Values estimated by a neural network for known or invented materials (not simulated directly)

When MgRh3As2 (P-3m1) is calculated with ML-r2SCAN meta-GGA, the speed of sound (longitudinal) is 4.82 km s⁻¹. When Po1 Se4 Zr1 (P2/m) is calculated with ML-r2SCAN+rVV10, the speed of sound (longitudinal) is 3.03 km s⁻¹. When Cu4 Sn1 Te4 (P2/m) is calculated with ML-r2SCAN+rVV10, the speed of sound (longitudinal) is 3.51 km s⁻¹. We ran ML-r2SCAN meta-GGA on Hf2PbC3N3O5 (Pbca) and found that its speed of sound (longitudinal) is 4.36 km s⁻¹. We ran ML-r2SCAN meta-GGA on ErMo2Al4 (I4/mmm) and found that its speed of sound (longitudinal) is 6.38 km s⁻¹. When Co2 Ga1 Nb2 (Immm) is calculated with ML-r2SCAN meta-GGA, the speed of sound (longitudinal) is 5.70 km s⁻¹. We ran ML-r2SCAN meta-GGA on Au6 Cu2 Ga1 (P4<sub>2</sub>/mnm) and found that its speed of sound (longitudinal) is 3.36 km s⁻¹. We ran ML-r2SCAN meta-GGA on I1 Lu1 S1 (R-3m) and found that its speed of sound (longitudinal) is 2.60 km s⁻¹. When As2 Co1 In1 Na2 (Pmmm) is calculated with ML-r2SCAN meta-GGA, the speed of sound (longitudinal) is 3.84 km s⁻¹. We ran ML-r2SCAN meta-GGA on Ge2 Pt9 Zn1 (I4/mmm) and found that its speed of sound (longitudinal) is 4.21 km s⁻¹. We ran ML-r2SCAN meta-GGA on Ag1 Ir2 Ni12 Pd3 Sc2 Sr4 (P1) and found that its speed of sound (longitudinal) is 4.52 km s⁻¹. When Mn2CrCuSiN (P4/mmm) is calculated with ML-r2SCAN meta-GGA, the speed of sound (longitudinal) is 6.36 km s⁻¹. We ran ML-r2SCAN meta-GGA on Ca3AgB3Pt2Rh6 (I4/mmm) and found that its speed of sound (longitudinal) is 5.09 km s⁻¹. When Au2 Ca3 Cu1 Ti3 (P-62m) is calculated with ML-r2SCAN meta-GGA, the speed of sound (longitudinal) is 4.20 km s⁻¹. We ran ML-r2SCAN meta-GGA on C1 Cu1 Ir1 O12 S1 Si2 (Cm) and found that its speed of sound (longitudinal) is 5.33 km s⁻¹. When Fe2 Nd1 O5 Ra1 (P4/mmm) is calculated with ML-r2SCAN+U, the speed of sound (longitudinal) is 5.62 km s⁻¹. We ran ML-r2SCAN meta-GGA on Ta2PbMn8Al (Cm) and found that its speed of sound (longitudinal) is 4.44 km s⁻¹. We ran ML-r2SCAN meta-GGA on Ga9 La9 Ni3 Pb4 Pt18 Si2 (P2/m) and found that its speed of sound (longitudinal) is 3.80 km s⁻¹. When Hf2 Hg1 (I4/mcm) is calculated with ML-r2SCAN meta-GGA, the speed of sound (longitudinal) is 3.55 km s⁻¹. When SrYAg2 (P4/mmm) is calculated with ML-r2SCAN meta-GGA, the speed of sound (longitudinal) is 3.41 km s⁻¹. When BaHgSi2P4 (I-4) is calculated with ML-r2SCAN meta-GGA, the speed of sound (longitudinal) is 4.82 km s⁻¹. When Mn3 O16 Re4 Sn2 (C2/m) is calculated with ML-r2SCAN meta-GGA, the speed of sound (longitudinal) is 5.34 km s⁻¹. We ran ML-r2SCAN+rVV10 on Ba2 Ni1 S1 Te5 Ti2 (P-1) and found that its speed of sound (longitudinal) is 3.37 km s⁻¹. When GaPbBi (I4mm) is calculated with ML-r2SCAN meta-GGA, the speed of sound (longitudinal) is 2.35 km s⁻¹. When W2Ca3Si (R-3m) is calculated with ML-r2SCAN meta-GGA, the speed of sound (longitudinal) is 4.33 km s⁻¹. When C<sub>8</sub>H<sub>10</sub>CdCl<sub>2</sub>N<sub>4</sub> (Pc) is calculated with ML-r2SCAN+rVV10, the speed of sound (longitudinal) is 3.31 km s⁻¹. We ran ML-r2SCAN+rVV10 on AlTlPSe5 (P-1) and found that its speed of sound (longitudinal) is 2.30 km s⁻¹. We ran ML-r2SCAN+rVV10 on Ga2 Ge1 S4 (I-42m) and found that its speed of sound (longitudinal) is 4.33 km s⁻¹. We ran ML-r2SCAN meta-GGA on Ba24 Cu1 Ga7 Rh24 (P4/mbm) and found that its speed of sound (longitudinal) is 3.23 km s⁻¹. When In5 La6 Mg1 (Cmmm) is calculated with ML-r2SCAN meta-GGA, the speed of sound (longitudinal) is 3.49 km s⁻¹. When Au7 Ca1 Ga3 La5 V12 (Pmc2<sub>1</sub>) is calculated with ML-r2SCAN meta-GGA, the speed of sound (longitudinal) is 3.96 km s⁻¹. When Co2 Dy3 Pd4 (Amm2) is calculated with ML-r2SCAN meta-GGA, the speed of sound (longitudinal) is 3.94 km s⁻¹.